Machine-learning estimates, not calculations

## Cd(0001) on Al-ended Ti3AlC2(0001) (312 MAX structure)
ML-predicted r²SCAN+rVV10 results
remark: this method has passed no lab check, and failed one on pairs that react
interfacial work of separation: 1.5 J/m^2

## I4/mmm Gd2BiO2(001) on I-42d CuGaS2(110)
ML-predicted r²SCAN+rVV10 results
remark: this method failed a lab check: work of separation
interfacial work of separation: 2.24 J/m^2

## Pd3S(001)/MnIr(101) interface
ML-predicted r²SCAN+rVV10 results
interfacial work of separation: 3.08 J/m^2

## Fe3O4(100)/PtAs2(100) interface
ML-predicted r²SCAN+rVV10 results
remark: this method failed a lab check: work of separation
interfacial work of separation: 1.82 J/m^2

## LuPd(100)/Nb3Te4(10-10) interface
ML-predicted r²SCAN+rVV10 results
interfacial work of separation: 1.98 J/m^2

## HfTe5(021)/RhSi(110) interface
ML-predicted r²SCAN+rVV10 results
interfacial work of separation: 0.97 J/m^2

## bcc W(111)/YRh2(100) interface
ML-predicted r²SCAN+rVV10 results
interfacial work of separation: 4.65 J/m^2

## MoC(11-20)/CuAl2(211) interface
ML-predicted r²SCAN+rVV10 results
interfacial work of separation: 3.39 J/m^2

## PrPt2(110)/KHgF3(110) interface
ML-predicted r²SCAN+rVV10 results
remark: this method failed a lab check: work of separation
interfacial work of separation: 3.23 J/m^2

## Pd3Te2(010)/Ni(100) interface
ML-predicted r²SCAN+rVV10 results
interfacial work of separation: 2.85 J/m^2

## Nb3Au(110)/Cu2ZnGeS4(110) interface
ML-predicted r²SCAN+rVV10 results
remark: this method failed a lab check: work of separation
interfacial work of separation: 2.76 J/m^2

## film of RuAl(110) on CaO(001)
ML-predicted r²SCAN+rVV10 results
remark: this method failed a lab check: a work of adhesion's change between two substrates
interfacial work of separation: 1.06 J/m^2

## Al(111)/CaI2(0001) interface
ML-predicted r²SCAN+rVV10 results
remark: this method failed a lab check: work of separation
interfacial work of separation: 0.21 J/m^2

## Pt3Sn(111) on KTaO3(110) (cubic perovskite structure)
ML-predicted r²SCAN+rVV10 results
remark: this method failed a lab check: a work of adhesion's change between two substrates
interfacial work of separation: 0.72 J/m^2

## NbSe2(0001)/CsGeI3(11-20) interface
ML-predicted r²SCAN+rVV10 results
remark: this method failed a lab check: work of separation
interfacial work of separation: 0.18 J/m^2

## Ti2Se(100)/Rb2O(110) interface
ML-predicted r²SCAN+rVV10 results
remark: this method failed a lab check: work of separation
interfacial work of separation: 1.23 J/m^2

## Pm-3m LaSn3(110) on P42/mnm MgSb2O6(001)
ML-predicted r²SCAN+rVV10 results
remark: this method failed a lab check: work of separation
interfacial work of separation: 3.13 J/m^2

## Co(0001) on Y2Si2O7(111) (thortveitite structure)
ML-predicted r²SCAN+rVV10 results
remark: this method failed a lab check: a work of adhesion's change between two substrates
interfacial work of separation: 0.89 J/m^2

## Fm-3m La(111) on Pnma YScO3(100)
ML-predicted r²SCAN+rVV10 results
remark: this method failed a lab check: work of separation
interfacial work of separation: 1.71 J/m^2

## PtSi(100)/SrS(100) interface
ML-predicted r²SCAN+rVV10 results
remark: this method failed a lab check: work of separation
interfacial work of separation: 0.95 J/m^2

## Fm-3m LaH2(110) on P-3m1 ZrTe2(0001)
ML-predicted r²SCAN+rVV10 results
interfacial work of separation: 1.1 J/m^2

## Ir2P(110)/fcc Co(100) interface
ML-predicted r²SCAN+rVV10 results
interfacial work of separation: 3.84 J/m^2

## TaO2(100)/Co2MnSn(100) interface
ML-predicted r²SCAN+rVV10 results
interfacial work of separation: 2.05 J/m^2

## film of Bi(0001) on Y2SiO5(001)
ML-predicted r²SCAN+rVV10 results
remark: this method failed a lab check: a work of adhesion's change between two substrates
interfacial work of separation: 0.43 J/m^2